Within ML-r2SCAN+rVV10, Y2Cd2Se5 (P42/nmc, No. 137) is found to have a net spin moment of 0.00 μB per atom.

Within ML-HSE06+D3, bromine trichloride (Pnma, No. 62) is found to have a net spin moment of 0.00 μB per atom.

Gd3AlS6 (Pnnm, No. 58) was studied in ML-DFT (r2SCAN), where its net spin moment equals 0.00 μB per atom.

Within ML-r2SCAN+rVV10, Al2Si9Mo9O4 (P3m1, No. 156) is found to have a net spin moment of 0.00 μB per atom.